Estimated by a model fitted to DFT

Task: estimate the ML-predicted DFT-HSE06 result for the Fe–Ba complex (Fe_Al–Ba_Al) in corundum (Al2O3) (remark: shallow levels aren't counted).
Answer: (0/+) charge transition level above the VBM 1.14 eV

Q: What does estimated DFT-HSE06 give for interstitial Zr diffusion in C (space group Fd-3m) (diamond-cubic, 4+ charge state)?
A: The migration barrier is 2.83 eV.